Predictions of a model fitted to DFT for materials that may not exist (not first-principles results)

Calculations on amorphous Ge42Te42S16 with ML-r²SCAN+rVV10 (remark: a learned potential made the glass) yield a mass density of 4.93 g/cc.
With ML-r²SCAN+D3, we obtain for melt-quenched amorphous As₀.₄₅Te₀.₄Ge₀.₁₂Si₀.₀₃ (remark: a learned potential made the glass) a formation energy of 0.10 eV atom⁻¹.